Estimates only: a machine-learned model predicted what each named method would give, and no value below is a calculation or measurement. Some random noise has been added.

The ML-HSE06 pair dissociation energy (energy needed to split the neutral pair into isolated neutral defects) for zinc-blende InP with Se substituting for P sitting right next to S on the P sublattice is 0.5 eV.
We report the ML-HSE06 neutral-state binding energy for the W_i defect immediately neighbouring Se occupying one S site in bulk 2H-MoS2 as about 0.0 eV.
At the ML-HSE06 level, the binding energy (neutral pair relative to its separate neutral parts, positive if bound) for a complex of an extra Ru atom on the monolayer and the Mo vacancy at nearest-neighbour separation in monolayer MoS2 is 5.73 eV.
Within the ML-HSE06 approximation, the binding energy for a complex of the Mn interstitial and Be substituting for B at nearest-neighbour separation in BN (F-43m) (remark: all defects neutral) takes the value about 5.59 eV.
